Ag(100) contact to Zn2PN3(100)
functional: ML-r2SCAN+rVV10 with HSE06 band edges
remark: this method failed a lab check
electron barrier: 2.3 eV

HfO2–Nb3Pb interface
functional: ML-r2SCAN
remark: a learned potential made the glass; this method failed a lab check
effective work function: 4.0 eV

Al2VGa (space group Fm-3m), neutral V vacancy, V-rich
functional: ML-r2SCAN
defect formation energy: 1.0 eV

Bi3V on amorphous HfO2
functional: ML-r2SCAN
remark: a learned potential made the glass
unrelaxed work of separation: 0.3 J/m²

P21/m MoTe2(001) on R-3 CaPdF6(11-20)
functional: ML-r2SCAN+rVV10
remark: this method failed a lab check
work of separation: 0.5 J/m²

La4 Mg1 Sc1 (space group P4/mmm)
functional: ML-r2SCAN
energy of formation: 0.0 eV/atom

Re(0001) contact to RbSmSe2(10-14)
functional: ML-r2SCAN+rVV10 with HSE06 band edges
remark: this method failed a lab check; 4f levels left out
electron barrier: 0.5 eV

Ca2 Fe3 H1 O22 V6 (space group P-1)
functional: ML-HSE06
predicted band gap: 3.5 eV

amorphous Sc0.6Si0.4O1.46N0.16 on GaN
functional: ML-r2SCAN with hybrid band edges
remark: a learned potential made the glass; this method failed a lab check
electron barrier: 2.5 eV

Ga0.625In0.375As–Ge heterointerface grown on GaAs(110)
functional: ML-HSE06 + SOC
remark: this method failed a lab check
electron barrier from the first layer into the second: 0.2 eV

O14 P4 Sr1 Zr2 (space group P-1), temperature: 300 K
functional: ML-r2SCAN+U
isotopically pure lattice thermal conductivity: 1.4 W/(m K)

ZrO2–crystalline Nb3HfN4 interface, with 4.5 interfacial O atoms per nm²
functional: ML-r2SCAN
remark: a learned potential made the glass
unrelaxed work of separation: 4.8 J/m²

Fe1 Mn2 O4(10-1) surface (space group P21/c), from the bulk band edges
functional: ML-HSE06
ionization energy: 5.5 eV

Be on 4H-SiC(0001)
functional: ML-r2SCAN
interface energy: 2.1 J/m²

C31 Ti30 Tm1(0001) surface (space group R-3)
functional: ML-r2SCAN
surface energy: 2.8 J/m2

B1 La1 O5 Sr1 Zn1(100) surface (space group P4bm)
functional: ML-r2SCAN
ionization energy: 5.5 eV